Estimated by a model fitted to DFT

With ML-estimated HSE, we obtain for the V_{O}-F_{i} associate in α-quartz silicon dioxide (space group P3_221) a binding energy (positive if they attract) (v_O(+2) + F_i(-1) → v_O–F_i(+1)) of 4.79 eV.
With estimated HSE, we obtain for the Cl_{C}-Be_{i} associate in 4H-silicon carbide (space group P6_3mc) a binding energy (positive if they attract) (Fermi level at the valence band's top) of -2.45 eV.
Calculations on the F_{O}-K_{i} associate in wurtzite zinc(II) oxide (space group P6_3mc) with estimated HSE yield a binding energy (positive if they attract) (Fermi level at the conduction band's bottom) of -0.5 eV.
With surrogate HSE, we obtain for the Be_{Al}-W_{Al} associate in theta-aluminum oxide (remark: shallow levels aren't counted) a transition level above valence band (-1/-2) of 6.37 eV.
Calculations on the Sr_{Sn}-Zn_{Sn} associate in cassiterite (stannic oxide) with estimated HSE (remark: shallow levels aren't counted) yield a transition level above valence band (0/-1) of 1.09 eV.
Calculations on the Pt_{Si}-N_{i} associate in diamond cubic silicon with ML-predicted HSE yield a binding energy (positive if they attract) (Pt_Si(-1) + N_i(0) → Pt_Si–N_i(-1)) of 1.62 eV.
With ML-HSE, we obtain for the C_{O}-Ga_{O} associate in β-gallium(III) oxide (space group C2/m) (remark: shallow levels aren't counted) a transition level below conduction band (+7/+5) of 2.94 eV.
Calculations on Ni migration by the vacancy mechanism in ZnSe (space group F-43m) (zinc-blende, on Zn's site, paired with a vacancy of Zn, charge 0) with ML-estimated HSE yield a migration barrier of 1.6 eV.
Calculations on Si on Ga's site next to a vacancy of N in wurtzite GaN (space group P63mc) with estimated HSE (remark: shallow levels aren't counted) yield a transition level above valence band (+2/+1) of 2.43 eV.
With ML-predicted HSE, we obtain for the Zr_{Ti}-C_{i} associate in anatase (titania) a binding energy (positive if they attract) (Zr_Ti(0) + C_i(+2) → Zr_Ti–C_i(+2)) of 0.1 eV.
Calculations on the Ta_{Zr}-Te_{O} associate in baddeleyite (zirconium dioxide) with ML-estimated HSE (remark: shallow levels aren't counted) yield a transition level below conduction band (+1/0) of 0.81 eV.
Calculations on the Ba_{Si}-Te_{N} associate in beta-silicon nitride with ML-predicted HSE (remark: shallow levels aren't counted) yield a transition level above valence band (+3/+1) of 0.7 eV.
With surrogate HSE, we obtain for the Cd_{Al}-P_{Al} associate in rhombohedral perovskite LAO a binding energy (positive if they attract) (Cd_Al(+1) + P_Al(+2) → Cd_Al–P_Al(+3)) of 0.06 eV.
Calculations on Pt migration by the interstitial mechanism in GeO2 (space group P42/mnm) (rutile, charge 0) with surrogate HSE yield a migration barrier of 0.82 eV.
With ML-predicted HSE, we obtain for the Ca_{Hf}-Fe_{Hf} associate in baddeleyite-type hafnia (remark: shallow levels aren't counted) a transition level below conduction band (0/-1) of 4.7 eV.
Calculations on Al on Ge's site next to Be on Ge's site in zinc-blende SiGe (space group F-43m) (an ordered alloy) with ML-HSE yield a binding energy (positive if they attract) (Fermi level at the valence band's top) of -0.01 eV.
With ML-predicted HSE, we obtain for O on C's site next to interstitial Li in C (space group Fd-3m) a binding energy (positive if they attract) (O_C(-1) + Li_i(+1) → O_C–Li_i(0)) of 4.07 eV.
With ML-HSE, we obtain for the Nb_{Al}-Nb_{Al} associate in wurtzite aluminum nitride (remark: shallow levels aren't counted) a transition level above valence band (+3/+2) of 2.12 eV.
Calculations on the Be_{In}-Ge_{In} associate in c-indium(III) oxide with ML-HSE yield a binding energy (positive if they attract) (Fermi level at mid-gap) of 0.44 eV.
Calculations on the V_{O}-Cr_{i} associate in monoclinic IGZO (space group P2/m) (an ordered alloy) with ML-predicted HSE yield a binding energy (positive if they attract) (v_O(+2) + Cr_i(+1) → v_O–Cr_i(+3)) of -0.14 eV.
Calculations on the Te_{O}-Mn_{i} associate in hexagonal lanthana with ML-HSE yield a binding energy (positive if they attract) (Te_O(+2) + Mn_i(+3) → Te_O–Mn_i(+5)) of -0.18 eV.
With ML-estimated r²SCAN, we obtain for Pd interstitial migration in bixbyite scandia (q=+1) a migration barrier of 1.04 eV.
With ML-predicted HSE, we obtain for the P_{Zr}-Re_{Zr} associate in zircon-type ZrSiO4 (remark: shallow levels aren't counted) a transition level below conduction band (-1/-3) of 0.88 eV.
With surrogate HSE, we obtain for the P_{Si}-W_{Hf} associate in hafnon (hafnium orthosilicate) a binding energy (positive if they attract) (Fermi level at the valence band's top) of -0.61 eV.